Estimates, from a fitted model

The ML-estimated bulk modulus of FeSiNiW is of order 229 GPa.
ML-estimated bulk modulus K [GaPdPr (space group P-62m)] = 110 GPa
C2 BaCo2(PO4)2·H2O exhibits an ML-estimated incompressibility of 68 GPa.
For CsCl0.97Br0.03: ML-estimated bulk modulus ≈ 17.8 GPa
In the case of TiRuO4 [I41/a], the room-temperature ML-estimated bulk modulus is 208 GPa.
If I recall correctly, CeTe1.739Se0.111 has an ML-estimated bulk modulus B of 72 gigapascals.
ML-estimated bulk modulus B of K2Er2Mo3P2O18 is 63 GPa at RT.
Answer: the room-temperature ML-estimated compression modulus of K1.46Na0.54MgC2O6 is 56 GPa.